a Se(10-10)/Bi2O2Se(101) heterostructure was studied in ML-r2SCAN+rVV10 with HSE06 band edges, where its valence offset (film less substrate) equals -0.29 eV.
Within ML-r2SCAN+rVV10 with HSE06 band edges, a BaF2(110)/CoSb3(110) heterostructure is found to have a valence offset (film less substrate) of -5.38 eV.